Machine-learning estimates, not calculations

TiGe2(010) [Fddd] on top of HoRh(110) [Pm-3m] / estimated r2SCAN+rVV10 / W_sep 2.62 J/m^2
Co2MnGa(110) [Fm-3m] on top of ZnSe(110) [F-43m] / estimated r2SCAN+rVV10 (remark: this method failed a lab check: work of separation) / W_sep 1.5 J/m^2
MoP(10-10) [P-6m2] on top of MgPSe3(0001) [R-3] / estimated r2SCAN+rVV10 (remark: this method failed a lab check: work of separation) / W_sep 0.35 J/m^2
Tl(0001) on InTaO4(−111) (wolframite structure) / estimated r2SCAN+rVV10 (remark: this method failed a lab check: a work of adhesion's change between two substrates) / W_sep 0.59 J/m^2
Zr5Al3C(10-10) [P6_3/mcm] on top of Mo2B(001) [I4/mcm] / estimated r2SCAN+rVV10 / W_sep 4.25 J/m^2
Ir3Si(001) [I4/mcm] on top of RhTe(10-10) [P6_3/mmc] / estimated r2SCAN+rVV10 / W_sep 2.39 J/m^2
I4/mmm VNi3(101) on P63/mcm Hf5Al3N(10-11) / estimated r2SCAN+rVV10 / W_sep 4.7 J/m^2
Pd(111) [Fm-3m] on top of RbN3(100) [I4/mcm] / estimated r2SCAN+rVV10 (remark: this method failed a lab check: work of separation) / W_sep 0.76 J/m^2
ZrSiO4(100) [I4_1/amd] on top of K2O(111) [Fm-3m] / estimated r2SCAN+rVV10 / W_sep 0.41 J/m^2
Ag2SiO3(001) [P2_12_12_1] on top of BiF3(100) [Pnma] / estimated r2SCAN+rVV10 / W_sep 1.11 J/m^2
Fm-3m YSe(100) on Im-3m Nb(100) / estimated r2SCAN+rVV10 / W_sep 1.89 J/m^2
Pm-3m PdCu3(100) on I4/mmm NbGa3(101) / estimated r2SCAN+rVV10 / W_sep 3.25 J/m^2